These calculated values have been blurred a little, so none is exact

monoclinic HfO2, Y–Ti defect pair (Y_{Hf}–Ti_{Hf}) by approximate HSE06 → E(−/2−) - E_VBM 4.33 eV